Machine-learning estimates, not calculations

anatase TiO2, first-neighbour pair formed by the C interstitial and one C atom in an interstitial position / ML-predicted HSE06 / complex binding energy with E_F at the conduction band's bottom 1.94 eV
4H-SiC, Cl_i-O_i pair / ML-estimated HSE06 / pair binding energy for a Fermi level at the conduction band's bottom 0.46 eV
α-Al2O3, nearest-neighbour pair of one Nb atom in place of a host Al atom and Sn on the Al sublattice / ML-estimated HSE06 (remark: shallow levels aren't counted) / energy of the +3/+2 transition above the valence band top 3.27 eV
zircon-type ZrSiO4, Be on Zr's site next to Ge on Si's site / estimated HSE06 (remark: shallow levels aren't counted) / 0/-1 level, VBM-referenced 1.17 eV
bixbyite In2O3, first-neighbour pair formed by N on the O sublattice and a single Ba atom replacing In / ML-estimated HSE06 / binding energy associated with Ba_In(-1) + N_O(+4) → Ba_In–N_O(+3) 2.02 eV
La2O3, P_La–V_La pair, q = -1, hexagonal / estimated HSE06 / migration enthalpy 2.06 eV
monoclinic HfO2, nearest-neighbour pair of one P atom in place of a host O atom and the Be_i defect / ML-estimated HSE06 / binding energy in the neutral charge state 2.4 eV
hexagonal GaN, W-on-Ga substitution next to the Si_N substitutional defect / estimated HSE06 / binding energy (positive if they attract) (Si_N(0) + W_Ga(+2) → Si_N–W_Ga(+2)) 2.2 eV
zinc-blende GaAs (F-43m), 1NN complex of the N-on-As substitution with an interstitial Cr atom / estimated HSE06 (remark: shallow levels aren't counted) / thermodynamic +2/+1 level above the valence band 0.02 eV
HfSiO4 (I41/amd), Al_Si substitutional defect immediately neighbouring Y at a site normally held by Si / surrogate HSE06 / defect-pair binding energy for Al_Si(-1) + Y_Si(-1) → Al_Si–Y_Si(-2) -0.37 eV
C (Fd-3m), interstitial Cr diffusion, diamond-cubic, charge +1 / surrogate r2SCAN / activation energy for migration 1.96 eV
β-Si3N4, interstitial chromium beside substitutional oxygen on the nitrogen sublattice / ML-estimated HSE06 / defect-pair binding energy for O_N(-1) + Cr_i(-1) → O_N–Cr_i(-2) 2.01 eV